Estimated by a model fitted to DFT

Task: estimate the surrogate DFT-r2SCAN result for Ti migration by the vacancy mechanism in ZnTe [F-43m] (zinc-blende, on Zn's site, paired with a vacancy of Zn, charge 0).
Answer: migration barrier 1.4 eV

Task: estimate the ML-estimated DFT-r2SCAN result for K migration by the vacancy mechanism in CaF2 [Fm-3m] (fluorite-type, on Ca's site, paired with a vacancy of Ca, charge -3).
Answer: migration barrier 2.39 eV

Q: What does surrogate DFT-r2SCAN give for migration of the As_Ta–V_Ta pair in WC-type tantalum nitride?
A: The migration barrier is 3.21 eV.

Q: What does ML-DFT-r2SCAN give for Fe migration by the interstitial mechanism in Sc2O3 [Ia-3] (bixbyite, charge 0)?
A: The migration barrier is 0.95 eV.